Machine-learning estimates, not calculations

crystal & symmetry & case & functional & migration barrier [eV] \\
\hline
SiC & F-43m & Mn interstitial with charge +3, 3C & surrogate r2SCAN & 3.23 \\